Source of all values: a machine-learned model estimating the named method's output, not calculations or measurements. Some random noise has been added.

Our ML-estimated DFT (r2SCAN) estimate of the segregation energy (best interface site versus semiconductor bulk, negative values favour pile-up) for an interstitial Ag atom sitting between the Pd2Ge (Fe2P type) film and the SiGe(100) surface (remark: an idealized interface) is about -2.2 eV.
For the Ga(010)/TaB(111) (CrB structure) interface after the addition of 0.62 ML of Mg (remark: this method has passed no lab check, and failed one on pairs that react), the relaxed work of adhesion at the ML-estimated r2SCAN+rVV10 level of theory is about 2.6 J/m².
The binding energy (positive if they attract) (between neutral defects) for a pair made of Br at the Ge position and an interstitial Pt atom in zinc-blende SiGe (ordered alloy structure), according to ML-estimated hybrid DFT (HSE06), is about 1.96 eV.
For the work of separation of B-terminated TiB2(0001) (aluminium diboride structure) coated with Li(110), with 2.5 atoms of S per square nanometre at the boundary (remark: not checked against measurements), ML-estimated DFT (r2SCAN) yields 3.64 J/m².
For the segregation energy of a substitutional N atom at the interface of Ge(110) with an overlayer of Sr5Ge3 (remark: an idealized interface), ML-estimated DFT (r2SCAN) yields -2.0 eV.
The predicted relaxed work of adhesion for CeO2(111) (fluorite structure) covered first with a sheet density of 7.9e14 H atoms per cm² and then with Co(0001) (remark: this method failed a lab check: a work of adhesion's change between two substrates), using ML-estimated r2SCAN+rVV10, is 1.07 J/m².
In ML-estimated DFT (r2SCAN), the relaxed separation work (lower of the values for leaving the impurity on the film or on the substrate) associated with the Ni(001)/Y2SiO5(-111) (X2 oxyorthosilicate structure) stack with 1.3e15 atoms/cm² of O between the layers (remark: not checked against measurements) is 0.6 J/m².
ML-estimated DFT (r2SCAN) | a film of Ir(111) on ZrO2(111) (baddeleyite structure) with 2.0 atoms/nm² of C at the interface (remark: not checked against measurements) | impurity-modified work of separation | 0.76 J/m²
